Formula	Space group	Method	Formation enthalpy [eV atom⁻¹]
RbNbH2Cl8	P-1	ML-r²SCAN+rVV10	-1.42
La$_3$Hf$_3$V$_5$Fe$_8$Mo	P1	ML-DFT-r2SCAN	0.06
K$_2$TlCrF$_8$	Cmmm	ML-r²SCAN+U	-2.74
RbGaPaCl$_6$	P-31c	ML-r²SCAN+rVV10	-1.99